Machine-learning estimates, not calculations

ML-estimated r2SCAN+rVV10 gives AgInO₂(011̄2) grown on SiC₂N₄(100) a work of separation of 0.93 J/m².
ML-estimated r2SCAN+rVV10 predicts that Cs(111) grown on SrZn₂As₂(0001) (remark: this method failed a lab check: work of separation) has a work of separation of 0.53 J/m².